Estimated by a model fitted to DFT

ML-estimated r²SCAN+rVV10 predicts that YSi2(10-11) (P6/mmm) on top of GaGeTe(0001) (R-3m) (remark: this method failed a lab check: work of separation) has a W_sep of 0.3 J m-2.
ML-estimated r²SCAN+rVV10 predicts that Ti9Se2(010) (Pbam) on top of Ag(110) (Fm-3m) has a W_sep of 1.8 J m-2.